## film of In(101) on C54-structured TiSi2(111)
ML-r2SCAN+rVV10 results
remark: this method failed a lab check
separation work: 1.25 J/m²

## amorphous selenium-sulfur (48 at.% Se and 52 at.% S)
ML-r2SCAN+rVV10 results
remark: a learned potential made the glass
modulus of elasticity in tension: 10.6 GPa